Estimates for ideal, clean interfaces

face-centered cubic Ag(110) on perovskite KMgH3(100)
functional: ML-r2SCAN+rVV10
remark: this method failed a lab check: work of separation
work of interfacial separation: 0.71 J/m²

tetragonal ZnF2(100) on tetragonal CuAlS2(101)
functional: ML-r2SCAN+rVV10
work of interfacial separation: 1.28 J/m²

cubic Rb2Se(110) on tetragonal Cu2CdSnS4(001)
functional: ML-r2SCAN+rVV10
work of interfacial separation: 0.72 J/m²

tetragonal AlInAs2(100) [zincblende (110)] on cubic LaP(100)
functional: ML-r2SCAN+rVV10
work of interfacial separation: 0.82 J/m²

monoclinic CuAl(001) on PbFCl-type CaHBr(001)
functional: ML-r2SCAN+rVV10
remark: this method failed a lab check: work of separation
work of interfacial separation: 0.36 J/m²

Pm-3m FeNi3(100) on Pnma Co2Si(101)
functional: ML-r2SCAN+rVV10
work of interfacial separation: 4.77 J/m²

antifluorite K2S(111) on monoclinic ZnSiO3(100)
functional: ML-r2SCAN+rVV10
work of interfacial separation: 1.2 J/m²

tetragonal Ir3Si(101) on D8m V5Si3(110)
functional: ML-r2SCAN+rVV10
work of interfacial separation: 5.39 J/m²

hexagonal Ru(10-11) on trigonal BaMg2Bi2(0001)
functional: ML-r2SCAN+rVV10
remark: this method failed a lab check: work of separation
work of interfacial separation: 2.31 J/m²

rhombohedral KDyS2(0001) on tetragonal Ba2SnO4(001)
functional: ML-r2SCAN+rVV10
work of interfacial separation: 0.42 J/m²

Fd-3m Bi2Ru2O7(100) on Cmce Bi2TeO6(010)
functional: ML-r2SCAN+rVV10
remark: this method failed a lab check: work of separation
work of interfacial separation: 1.42 J/m²

interface between Tl(0001) and polar orthorhombic hafnia-structured HfO2(100)
functional: ML-r2SCAN+rVV10
remark: this method failed a lab check: a work of adhesion's change between two substrates
work of separation (WoS): 0.54 J/m²

hexagonal Dy(10-10) on tetragonal MnIr(112)
functional: ML-r2SCAN+rVV10
work of interfacial separation: 3.7 J/m²

P4/nmm BiOF(001) on F-43m AlP(110)
functional: ML-r2SCAN+rVV10
work of interfacial separation: 1.17 J/m²

fcc Au(100) on hexagonal NbN(10-12)
functional: ML-r2SCAN+rVV10
work of interfacial separation: 3.87 J/m²

hexagonal Nb5N6(0001) on rutile RuO2(101)
functional: ML-r2SCAN+rVV10
work of interfacial separation: 3.2 J/m²